Estimated by a model fitted to DFT

With estimated HSE06, we obtain for a substitutional Si impurity at the In site complexed with a Ga vacancy in indium gallium zinc oxide [P2/m] (alloy in an ordered configuration) (remark: shallow levels aren't counted) a transition level (1-/1+) above E$_{v}$ of 1.4 eV.

With estimated HSE06, we obtain for O on a lattice site complexed with Pt on a lattice site in carbon [Fd-3m] an association energy (positive means attraction) for O$_{C}^{0}$ + Pt$_{C}^{0}$ → (O$_{C}$–Pt$_{C}$)$^{0}$ of 4.47 eV.

With estimated r²SCAN, we obtain for Co diffusing interstitially in gallium monoarsenide (charge state +3) a migration barrier of 1.14 eV.

With surrogate r²SCAN, we obtain for C diffusing interstitially in rutile germanium(IV) oxide [P4$_{2}$/mnm] (charge state 0) a migration barrier of 1.71 eV.

With estimated HSE06, we obtain for Lu on Hf's site next to Mg on Hf's site in monoclinic HfO2 [P21/c] (remark: shallow levels aren't counted) a donor level (0/1+) above E$_{v}$ of 0.51 eV.

Calculations on a substitutional Au impurity at the C site complexed with a substitutional Cl impurity at the C site in 4H-carborundum [P6$_{3}$mc] with ML-predicted HSE06 (remark: shallow levels aren't counted) yield an acceptor level (1-/0) below E$_{c}$ of 0.37 eV.

With surrogate HSE06, we obtain for a native Ga interstitial complexed with an interstitial vanadium atom in gallium mononitride (remark: shallow levels aren't counted) a triple donor level (2+/3+) below E$_{c}$ of 1.64 eV.

Calculations on a substitutional I impurity at the N site complexed with a substitutional Ta impurity at the Si site in beta-trisilicon tetranitride with estimated HSE06 yield an association energy (positive means attraction) for I$_{N}^{1+}$ + Ta$_{Si}^{1+}$ → (I$_{N}$–Ta$_{Si}$)$^{2+}$ of 0.6 eV.